Estimated by a model fitted to DFT

Crystal, Functional, Remark, Ideal work of separation [J/m2]
Ta5Ge3(110) on top of ScPtSb(110), ML-estimated r2SCAN+rVV10, this method failed a lab check: work of separation, 2.92
LaS(100) on top of NbIr(100), ML-estimated r2SCAN+rVV10, -, 2.43
Ba2Nb5O9(001) on top of AgGaS2(101), ML-estimated r2SCAN+rVV10, this method failed a lab check: work of separation, 1.12
Ru5Si3(110) on top of CaMg2Sb2(0001), ML-estimated r2SCAN+rVV10, this method failed a lab check: work of separation, 2.37
Ni3B(001) on top of Hf2S(10-12), ML-estimated r2SCAN+rVV10, -, 4.14
R-3m Al4C3(0001) on Fm-3m SrTe(100), ML-estimated r2SCAN+rVV10, -, 0.45
VIr3(100) on top of SrHg(100), ML-estimated r2SCAN+rVV10, -, 3.32
HfGe2(001) on top of ZnAs(010), ML-estimated r2SCAN+rVV10, this method failed a lab check: work of separation, 1.33
Cu(110) on top of Ho2O2Se(01-11), ML-estimated r2SCAN+rVV10, this method failed a lab check: work of separation, 1.38
Co2MnSi(110) on top of Na3OCl(110), ML-estimated r2SCAN+rVV10, this method failed a lab check: work of separation, 0.68
Fe(111) on top of Ag2BaGeS4(100), ML-estimated r2SCAN+rVV10, this method failed a lab check: work of separation, 1.65
TiRu(110) on top of CaAg(111), ML-estimated r2SCAN+rVV10, -, 2.38
Ni(001)/tungsten carbide-type MoC(10−11) interface, ML-estimated r2SCAN+rVV10, "this method has passed no lab check, and failed one on pairs that react", 4.26
In(001) on top of TaSb2(10-1), ML-estimated r2SCAN+rVV10, -, 1.23
ScB12(110) on top of HgI2(001), ML-estimated r2SCAN+rVV10, this method failed a lab check: work of separation, 1.06
Os(0001) on top of GaAs(111)A, ML-estimated r2SCAN+rVV10, this method failed a lab check: work of separation, 2.11
Nb6C5(11-1) on top of HfB2(0001), ML-estimated r2SCAN+rVV10, -, 4.51
bcc W(110) on top of LaSb(100), ML-estimated r2SCAN+rVV10, -, 2.31
V2AlC(0001) on top of CuBS2(101), ML-estimated r2SCAN+rVV10, this method failed a lab check: work of separation, 3.14
MgWO4(110) on top of BaMgF4(010), ML-estimated r2SCAN+rVV10, -, 0.7
WSi2(101) on top of NaMgAs(101), ML-estimated r2SCAN+rVV10, this method failed a lab check: work of separation, 1.18
MoP(10-10) on top of CdTe(100), ML-estimated r2SCAN+rVV10, this method failed a lab check: work of separation, 0.72
Cmcm TiSi2(010) on Fdd2 Au2O3(100), ML-estimated r2SCAN+rVV10, this method failed a lab check: work of separation, 5.1
F-43m GaSb(100) on C2/c Li3TaO4(001), ML-estimated r2SCAN+rVV10, -, 0.89